ML-r2SCAN+rVV10 with HSE06 band edges predicts that the Fm-3m Pt (110)/P6₃/mmc CaIn₂P₂ (0001) interface (remark: this method failed a lab check) has an electron barrier of 1.19 eV.